V6TaTi (Amm2) by ML-r²SCAN => stiffness matrix element C13 110 GPa
PdGa2Se4 (C2/m) by ML-r2SCAN+rVV10 => stiffness matrix element C13 18 GPa